Learned estimates of DFT results:

When Ba3Al9SbAs10 (C2/c) is calculated with ML-r2SCAN+rVV10, the E is 82 GPa. When Ba3GeO4 (Pm-3m) is calculated with ML-r2SCAN, the atomization energy per atom is 5.05 eV/atom. When In5Ni4Al (P4/mmm) is calculated with ML-r2SCAN, the second-order elastic constant C66 is 52.1 GPa. We ran ML-r2SCAN on MgPt(CN)4 (P42/mcm) and found that its lattice vibrational free energy at 1000 K is -185 meV atom⁻¹. We ran ML-r2SCAN on YbAgSn (P-31m) and found that its lowest plasmon frequency is 12.1 eV. We ran ML-r2SCAN on Cu2InGe2 (P4/mbm) and found that its lattice vibrational free energy at 200 K is -10.8 meV atom⁻¹. When Nd2Pd2O7 (Fd-3m) (at T = 300 K) is calculated with ML-r2SCAN, the frequency below which phonons contribute 90% of κL is 151 cm⁻¹. When a Pnma GeSe(001)/F-43m BP(110) stack is calculated with ML-r2SCAN+rVV10, the minimum interfacial distance is 2.08 Å. When MgRh6Al5 (Immm) is calculated with ML-r2SCAN, the hyperbolic bandwidth is 0.000 eV. We ran ML-r2SCAN on CsLa2Au4 (I4/mmm) and found that its atomization energy per atom is 3.89 eV/atom. We ran ML-r2SCAN on Sc6CrGa5 (R-3m) and found that its magnon bandwidth is 97 meV. We ran ML-r2SCAN+rVV10 on Cd(0001) on LiYF4(112) (scheelite structure) (remark: this method failed a lab check) and found that its contact angle is 110 degrees. We ran ML-r2SCAN+rVV10 on ordered BaMg0.5Zn0.5 (R3m) and found that its Drude plasma energy (maximum over directions) is 2.51 eV. When Ag2MnTi2S6 (P-31m) is calculated with ML-r2SCAN, the universal anisotropy index A^U is 6.8. When Fe5NiPt4 (Pmmm) is calculated with ML-r2SCAN, the second-order elastic constant C13 is 159 GPa. We ran ML-r2SCAN on Mo2MnAlN (P4/mmm) and found that its lowest plasmon frequency is 17.8 eV.